Approximate values: calculated results with some random noise added.

We report the approximate r2SCAN+rVV10 with HSE06 band edges conduction band step from HfS2 to PtTeSe for 1L-PtTeSe/1L-HfS2 as 1.2 eV.
Within approximate r2SCAN+rVV10 with HSE06 band edges, the conduction band step from YOBr to LaOBr for 1L-LaOBr/1L-YOBr comes to about -0.22 eV.
The approximate r2SCAN+rVV10 with HSE06 band edges conduction band step from In2Se3-tet to HfNCl for 1L-HfNCl/1L-In2Se3-tet is -0.5 eV.
If you need the conduction band step from ZrSeS to Mo0.75W0.25Te2 for 1L-Mo0.75W0.25Te2/1L-ZrSeS (remark: unreliable, as it has next to no gap), approximate r2SCAN+rVV10 with HSE06 band edges gives about 1.46 eV.
Note on 1L-In2Se3-oct/1L-WSTe (remark: unreliable, as it has next to no gap): conduction band step from WSTe to In2Se3-oct with approximate r2SCAN+rVV10 with HSE06 band edges is about -0.81 eV.
Here the conduction band step from antimonene to GaSe for 1L-GaSe/1L-antimonene is given by approximate r2SCAN+rVV10 with HSE06 band edges as 0.5 eV.
